Q: What does ML-DFT-HSE06 give for Ca3WO6 (P21/c) (remark: without LO-TO splitting)?
A: The ω$_{max}$(Γ) is 826 cm-1.